ML estimates for known or invented materials (not simulated directly):

Crystal; Symmetry; Theory; Absorptive part of the interband relative permittivity at 0.5 eV
Sn2Ag2Ca2Ba; R-3m; ML-r2SCAN meta-GGA; 1.46
Zr2La6AsTe3; C2/m; ML-r²SCAN+rVV10; 47
Au4Ag5Li; P-1; ML-r2SCAN meta-GGA; 85
Pt4In2Sc3Mg3Ca4; Cm; ML-r2SCAN meta-GGA; 71